Surrogate-model predictions

* ZrSiO4, Pd atom at an interstitial site, q = +2, zircon-type: ML-r2SCAN energy barrier for diffusion (excluding formation) 0.84 eV
* Sc2O3 in Ia-3, Ta_i(+3), bixbyite: estimated r2SCAN migration barrier 2.16 eV